All values below are estimates from a machine-learned model of what the named method would give, not calculations or measurements. Some random noise has been added.

The entry for the Fe_i defect sitting between the ZrMo$_{2}$ (relaxed from COD 1522745) film and the Si(001) surface (remark: an idealized interface) records the surrogate r2SCAN dopant segregation energy (positive if the dopant prefers the semiconductor interior to every interface site) as -2.1 eV.
For reference, the surrogate r2SCAN dopant segregation energy (best interface site relative to the semiconductor interior, negative if the interface is preferred) for the Ge_Si substitutional defect placed at the V$_{2}$C-on-Si(001) interface (remark: an idealized interface) is 0.0 eV.
For beryllium at a site normally held by Si at the interface of HfGe on Si(001) (remark: an idealized interface), we find the surrogate r2SCAN best-site segregation energy to be -2.04 eV.
The surrogate r2SCAN data give the segregation energy (negative when the best interface site is more stable than a site inside the semiconductor) for copper at an interstitial site where Sc meets SiGe(001) (remark: an idealized interface) as about -0.9 eV.
[surrogate r2SCAN] The segregation energy per atom (most stable interface position minus a position inside the semiconductor) for the S_Ge substitutional defect at the interface between Ru and Ge(110) (remark: an idealized interface) is -2.41 eV.
For a single cobalt interstitial at the plane of contact between Pd$_{5}$In$_{3}$ (relaxed from COD 1539292) and Ge(001) (remark: an idealized interface), we find the surrogate r2SCAN segregation energy (final minus initial energy as the dopant leaves the semiconductor interior for the best interface site) to be -2.46 eV.
Evaluating the segregation energy (energy change on moving the dopant from inside the semiconductor to its most stable interface site) for a single bismuth atom replacing Si at the junction of BaGe and Si(111) (remark: an idealized interface) with surrogate r2SCAN gives -1.6 eV.
We consider an interstitial titanium atom at the plane of contact between PdSn$_{3}$ and Si(001) (remark: an idealized interface), for which the surrogate r2SCAN segregation energy per atom (most stable interface position minus a position inside the semiconductor) is -2.3 eV.
For tin substituting for Si at an interface site in the Mg/Si(111) stack (remark: an idealized interface), the segregation energy per dopant atom expected from surrogate r2SCAN is -1.4 eV.
The table lists the surrogate r2SCAN best-site segregation energy (interface minus semiconductor interior) for a single tantalum interstitial at an interface site in the Ag/Si(110) stack (remark: an idealized interface) as -1.8 eV.
In the surrogate r2SCAN description of magnesium substituting for Si at the interface of Si(111) with an overlayer of TaN (remark: an idealized interface), the segregation energy (minimum dopant energy over interface sites minus its energy within the semiconductor) is -4.3 eV.
